At the ML-r2SCAN level, Pt$_{3}$Mg in contact with HfSiO$_{4}$ (remark: a learned potential made the glass; this method failed a lab check) shows an effective work function of the metal on the dielectric of 4.6 eV.
According to ML-r²SCAN+rVV10, a-Ga$_{10}$Ge$_{9}$Se$_{52}$Si$_{29}$ (remark: a learned potential made the glass) has a density of 3.9 g/cm^3.